Ga6Zn2Se9 (#53), (001) surface plane by ML-r²SCAN+rVV10 → surface energy per unit area 0.32 J/m2
V2Li2BaTeO9 (#2), (010) surface plane by ML-r2SCAN → surface energy per unit area 0.42 J/m2